Estimates, from a fitted model

Ca₀.₇₅Eu₀.₂₅ (room temperature) — ML-estimated hardness H: 0.57 GPa
Ti₂Al₀.₈Sn₀.₂C (room temperature) — ML-estimated hardness H: 8.5 GPa
TaAlSi₂ (room temperature) — ML-estimated hardness H: 6.3 GPa